Surrogate-model predictions

estimated r²SCAN+rVV10 run on Fm-3m GeTe (100) grown on Cmcm Sr2Ta2O7 (010) finished: work of separation = 0.37 J/m²
estimated r²SCAN+rVV10 run on Pnma Ni2Si (100) grown on Pm-3n W (100) finished: work of separation = 5.3 J/m²
estimated r²SCAN+rVV10 run on Fd-3m LaMg2 (111) grown on Fm-3m Ag (100) finished: work of separation = 2.15 J/m²
estimated r²SCAN+rVV10 run on I41/a CaWO4(001) on I-42m Ag2ZnSnS4(001) finished: work of separation = 0.55 J/m²
estimated r²SCAN+rVV10 run on P4/mmm CoPt (001) grown on I4/mmm MoSi2 (101) finished: work of separation = 4.45 J/m²
estimated r²SCAN+rVV10 run on Cmcm Y3Ge4(001) on P-6m2 WC(10-11) finished: work of separation = 3.41 J/m²
estimated r²SCAN+rVV10 run on Nb (110) on top of ZrN (110) (remark: this method has passed no lab check, and failed one on pairs that react) finished: work of separation = 3.83 J/m²
estimated r²SCAN+rVV10 run on P21/m ZrTe3 (001) grown on Pnma LaRhO3 (001) (remark: this method failed a lab check: work of separation) finished: work of separation = 0.78 J/m²